{"formula": "FeNi8Pt5Au2", "sg": "P4/mmm", "xc": "ML-r2SCAN", "formation energy with SOC [eV atom⁻¹]": -0.08}
{"formula": "La-Y-Mg-In compound La₅YMg₇In₇", "sg": "Fmm2", "xc": "ML-r2SCAN", "reflectivity (633 nm) [%]": 61.1}
{"formula": "P63/mmc BaAgSb(10-10) on R-3m SnSb2Te4(0001)", "xc": "ML-r2SCAN+rVV10", "shortest film–substrate distance [Å]": 2.85}
{"formula": "zirconium strontium fluoride (ZrSr₃F₁₀)", "sg": "Cmcm", "xc": "ML-r2SCAN shifted to the HSE06 gap", "predicted absorption onset energy minus bandgap [eV]": 0.188}